Estimated by a model fitted to DFT

Heusler Co2MnGe(100) on top of rhombohedral Al4C3(0001) was studied in ML-estimated r²SCAN+rVV10 (remark: this method failed a lab check: work of separation), where its work of interfacial separation equals 2.72 J/m².

a film of Tl(0001) on MnP-type NiGe(210) was studied in ML-estimated r²SCAN+rVV10 (remark: this method has passed no lab check, and failed one on pairs that react), where its work of separation (WoS) equals 1.35 J/m².

anti-ThCr2Si2-type Gd2BiO2(001) on top of rhombohedral LiPb(11-20) was studied in ML-estimated r²SCAN+rVV10, where its work of interfacial separation equals 1.32 J/m².

Within ML-estimated r²SCAN+rVV10, orthorhombic AuSn4(010) on top of trigonal PtSe2(0001) is found to have a work of interfacial separation of 0.48 J/m².